Within ML-DFT (PBEsol), BaSn₄O₅ (space group I4/m) is found to have an estimated band-gap energy of 1.1 eV.
Within ML-DFT (r2SCAN), Ca₄ScGa₂AlO₁₀ (space group P1̄) is found to have an effective mass of electrons of 0.5 mₑ.
Within ML-r2SCAN+rVV10 with HSE06 band edges, Ag(001) on AlN(11−20) (wurtzite structure) is found to have a Schottky barrier height for electrons of 3.0 eV.
Within ML-r2SCAN+rVV10, a-Al₂₀.₄In₁₀.₆Ga₄.₃Si₃.₉O₆₀.₈ (remark: a learned potential made the glass) is found to have a mass density of 4.4 g/cc.